- a-Ga₂₈B₂₃N₂₈Si₂₁ (density 2.765 g/cm³): ML-r²SCAN+rVV10 (remark: a learned potential made the glass) formation energy -0.29 eV per atom
- Tl in Ni at 600 K: ML-r²SCAN intergranular segregation free energy -0.98 eV
- AgIn₃Te₅ (space group R3): ML-r²SCAN+rVV10 elastic shear modulus 12.9 GPa
- amorphous As oxynitride with 17% N: ML-r²SCAN (remark: a learned potential made the glass) formation energy -1.52 eV per atom